compound; symmetry; theory; estimated band gap [eV]
Yb3Zr3Ga2C2; R-3m; ML-r2SCAN; 0.0
K6BrI5; C2/m; ML-r²SCAN+rVV10; 4.6